Surrogate-model predictions

orthorhombic PdSi(101) with a hexagonal Mo2GaC(0001) overlayer | ML-predicted r2SCAN+rVV10 | interfacial work of separation: 4.05 J/m2
orthorhombic SrCaGe(001) with a hexagonal PdTe(10-11) overlayer | ML-predicted r2SCAN+rVV10 (remark: this method failed a lab check: work of separation) | interfacial work of separation: 1.51 J/m2
tetragonal InGaAs2(001) [zincblende (100)] with a hexagonal InN(11-20) overlayer | ML-predicted r2SCAN+rVV10 | interfacial work of separation: 1.65 J/m2
tetragonal V3S(100) with a hexagonal PdTe(10-11) overlayer | ML-predicted r2SCAN+rVV10 | interfacial work of separation: 2.55 J/m2